Learned estimates of DFT results for materials that may not exist (not first-principles results):

According to ML-r2SCAN+rVV10, Sr2TeS (R-3m) (at 300 K) has a frequency ω at which the normalized cumulative κL reaches 50% of 56.2 cm-1.
At the ML-DFT-r2SCAN level, Rb₄In₄Te₂Pd₂S₇ (Cm, monoclinic) (at 300 K) shows a frequency ω at which the normalized cumulative κL reaches 50% of 26.3 cm-1.
According to ML-DFT-r2SCAN, scandium oxyfluoride (ScOF) (Pnma, orthorhombic) (at 300 K) has a frequency ω at which the normalized cumulative κL reaches 50% of 105 cm-1.
According to ML-DFT-r2SCAN, MgHgSi₂P₄ (I-4, tetragonal) (at 300 K) has a frequency ω at which the normalized cumulative κL reaches 50% of 35.3 cm-1.
At the ML-r2SCAN+U level, Ba₃Ni₂O₅ (Immm, orthorhombic) (at 300 K) shows a frequency ω at which the normalized cumulative κL reaches 50% of 56.6 cm-1.
According to ML-r2SCAN+rVV10, rock-salt strontium polonide (at 300 K) has a frequency ω at which the normalized cumulative κL reaches 50% of 48.5 cm-1.
At the ML-r2SCAN+rVV10 level, Cu₂Ga₂Te₃Se (C2, monoclinic) (at 300 K) shows a frequency ω at which the normalized cumulative κL reaches 50% of 35.2 cm-1.
According to ML-DFT-r2SCAN, strontium yttrium oxide (SrY₂O₄) (Fd-3m, cubic) (at 300 K) has a frequency ω at which the normalized cumulative κL reaches 50% of 55.9 cm-1.
At the ML-r2SCAN+rVV10 level, Li₂CuP (F-43m, cubic) (at 300 K) shows a frequency ω at which the normalized cumulative κL reaches 50% of 75.9 cm-1.
At the ML-DFT-r2SCAN level, SrCu₇O₈ (P3m1, trigonal) (at 300 K) shows a frequency ω at which the normalized cumulative κL reaches 50% of 63.6 cm-1.
According to ML-DFT-r2SCAN, YInTeO₆ (P312, trigonal) (at 300 K) has a frequency ω at which the normalized cumulative κL reaches 50% of 68.7 cm-1.
According to ML-DFT-r2SCAN, AgTl2AsS4 (Pmn21) (at 300 K) has a frequency ω at which the normalized cumulative κL reaches 50% of 18.0 cm-1.